Formula & Symmetry & Functional & Result \\
\hline
Cs2TlIrCl6 & No. 225 & ML-r2SCAN+rVV10 & hole eff. mass 4.1 m₀ \\
Pd3Pt2Cd4 & No. 12 & ML-r2SCAN & estimated E_gap 0.00 eV \\